Estimates, from a fitted model

# ML-estimated polycrystalline bulk modulus [GPa]; ML-estimated Debye temperature θ_D [K]; ML-estimated volume per atom [Å³]
Bi2YZn2 51 192 26.6
Fe1.27P0.73O4 127 521 11.06
PrSi4 89 414 19.46
Ca2O4S (space group #198) 62 430 14.01
CaPt3 166 257 16.85
C2CaLi2O6 60 512 10.54
Ga2Te 37.7 209 25.3
P12Ru4Sc 177 592 14.90